Surrogate-model predictions

| Formula | Functional | Remark | Result |
|---|---|---|---|
| osmium(0001)/orthorhombic perovskite-structured strontium stannate (001) stack | surrogate r²SCAN+rVV10 | this method failed a lab check: a work of adhesion's change between two substrates | interfacial cleavage energy 2.1 J/m² |
| Pnma GeSe(100) on P-3m1 La2O3(0001) | surrogate r²SCAN+rVV10 | - | work of separation (WoS) 0.5 J/m² |
| Au(001) on LiTaO3(11−20) (lithium niobate structure) | surrogate r²SCAN+rVV10 | this method failed a lab check: a work of adhesion's change between two substrates | interfacial cleavage energy 0.7 J/m² |
| Ga₂AsP(100) [zincblende (110)]/HgCdTe₂(100) [zincblende (110)] interface | surrogate r²SCAN+rVV10 | - | work of separation (WoS) 0.6 J/m² |
| nickel ditelluride (0001)/diiridium phosphide (111) interface | surrogate r²SCAN+rVV10 | - | work of separation (WoS) 2.2 J/m² |
| Ti₃B₄(001)/Hf₃Ge₂(111) interface | surrogate r²SCAN+rVV10 | - | work of separation (WoS) 3.4 J/m² |
| lanthanum lutetium oxide (001)/ScNiSb(110) interface | surrogate r²SCAN+rVV10 | - | work of separation (WoS) 2.1 J/m² |
| Cu₃Au(111)/titanium disilicide (010) (C49 type) stack | surrogate r²SCAN+rVV10 | this method has passed no lab check, and failed one on pairs that react | interfacial cleavage energy 2.9 J/m² |